Estimated by a model fitted to DFT

ML-predicted HSE06 run on monoclinic ordered Hf0.5Zr0.5O2 (space group Pc, No. 7), Ti_Hf-Ag_Zr associate, compositionally ordered alloy (remark: shallow levels aren't counted) finished: (-/2-) double acceptor level above the valence band = 1.57 eV
surrogate HSE06 run on rutile (TiO2), Cr_i-Se_O associate (remark: shallow levels aren't counted) finished: (5+/3+) transition level above the valence band = 1.09 eV
ML-HSE06 run on monoclinic ZnGaInO4 (space group P2/m, No. 10), O_i-La_Zn associate, compositionally ordered alloy (remark: shallow levels aren't counted) finished: (+/-) transition level above the valence band = 2.06 eV
ML-HSE06 run on 2H-MoS2, K_i-Mg_Mo associate (remark: shallow levels aren't counted) finished: (0/-) acceptor level above the valence band = 0.19 eV